# Output of a DFT surrogate for possibly hypothetical materials

| formula | space group | theory | remark | result |
|---|---|---|---|---|
| BL PdSb2Se4 | - | ML-r2SCAN+rVV10 | this method failed a lab check | ideal work of separation 0.376 J/m^2 |
| SrGaSc | P63/mmc | ML-r2SCAN, from the Fermi surface | - | mean plasma frequency 1.54 eV |